# A fitted model's guesses for real and hypothetical materials

CsSc4BiO8 (P-6m2); ML-r2SCAN with spin–orbit coupling; spin-splitting energy ΔE (VB): 0.0 meV
B6H33C24N11O (Pnma); ML-r2SCAN with spin–orbit coupling; spin-splitting energy ΔE (VB): 0.0 meV
PbS4Br6 (P-1); ML-r2SCAN with spin–orbit coupling; spin-splitting energy ΔE (VB): 0.0 meV
Ag2MgIn2S5 (Fddd); ML-r2SCAN with spin–orbit coupling; spin-splitting energy ΔE (VB): 0.0 meV
H16Pb4CN3F12 (C2/c); ML-r2SCAN with spin–orbit coupling; spin-splitting energy ΔE (VB): 0.0 meV
Mg(NH3)2Br2 (C2/m); ML-r2SCAN with spin–orbit coupling; spin-splitting energy ΔE (VB): 0.0 meV
VF5 (vanadium pentafluoride) (Pnma); ML-r2SCAN with spin–orbit coupling; spin-splitting energy ΔE (VB): 0.0 meV
Rb2TiBr2Cl4 (I4/mmm); ML-r2SCAN with spin–orbit coupling; spin-splitting energy ΔE (VB): 0.0 meV
NaK2TlBr4 (P2/m); ML-r2SCAN with spin–orbit coupling; spin-splitting energy ΔE (VB): 0.0 meV
NdBiAl2O6 (Fmm2); ML-r2SCAN with spin–orbit coupling; spin-splitting energy ΔE (VB): 10.0 meV
Cs3KBe2F8 (P-3m1); ML-r2SCAN with spin–orbit coupling; spin-splitting energy ΔE (VB): 0.0 meV
Na3Mg2SbS6 (P2/m); ML-r2SCAN with spin–orbit coupling; spin-splitting energy ΔE (VB): 0.0 meV
Ca2YB2N4Cl (P-3m1); ML-r2SCAN with spin–orbit coupling; spin-splitting energy ΔE (VB): 0.0 meV
KAl(SO4)2 (potassium aluminum sulfate) (R-3); ML-r2SCAN with spin–orbit coupling; spin-splitting energy ΔE (VB): 0.0 meV
Er2TeO6 (P21/m); ML-r2SCAN with spin–orbit coupling; spin-splitting energy ΔE (VB): 0.0 meV
MgSrO2 (P21/c); ML-r2SCAN with spin–orbit coupling; spin-splitting energy ΔE (VB): 0.0 meV
K2O (potassium oxide) (Fm-3m); ML-r2SCAN with spin–orbit coupling; spin-splitting energy ΔE (VB): 0.0 meV
TlAg3TiTe4 (P-43m); ML-r2SCAN with spin–orbit coupling; spin-splitting energy ΔE (VB): 3.5 meV
Ba5Sc2Si3B6Se23 (P1); ML-r2SCAN with spin–orbit coupling; spin-splitting energy ΔE (VB): 2.8 meV
C10H18FN7STe (P-1); ML-r2SCAN with spin–orbit coupling; spin-splitting energy ΔE (VB): 0.0 meV
CsRb3Br4 (Imm2); ML-r2SCAN with spin–orbit coupling; spin-splitting energy ΔE (VB): 0.0 meV
SrCdV2O7 (P21/c); ML-r2SCAN with spin–orbit coupling; spin-splitting energy ΔE (VB): 0.0 meV
CaBi2SnO6 (R3); ML-r2SCAN with spin–orbit coupling; spin-splitting energy ΔE (VB): 17.1 meV
BaCaMgP2 (Cmc21); ML-r2SCAN with spin–orbit coupling; spin-splitting energy ΔE (VB): 15.6 meV
C22H20CdCl6O10 (P-1); ML-r2SCAN with spin–orbit coupling; spin-splitting energy ΔE (VB): 0.0 meV
La6Ce2YAg3S15 (R-3m); ML-r2SCAN with spin–orbit coupling; spin-splitting energy ΔE (VB): 0.0 meV
ZrNBr (R-3m); ML-r2SCAN with spin–orbit coupling; spin-splitting energy ΔE (VB): 0.0 meV
Cs2H16C5N14Cl4O7 (Iba2); ML-r2SCAN with spin–orbit coupling; spin-splitting energy ΔE (VB): 0.0 meV
Fr3KTe2O8 (P-3m1); ML-r2SCAN with spin–orbit coupling; spin-splitting energy ΔE (VB): 0.0 meV
BaLaON (Pca21); ML-r2SCAN with spin–orbit coupling; spin-splitting energy ΔE (VB): 19.9 meV
La2ScInO6 (P21/c); ML-r2SCAN with spin–orbit coupling; spin-splitting energy ΔE (VB): 0.0 meV
Nb3SF4Br3 (P3m1); ML-r2SCAN with spin–orbit coupling; spin-splitting energy ΔE (VB): 7.0 meV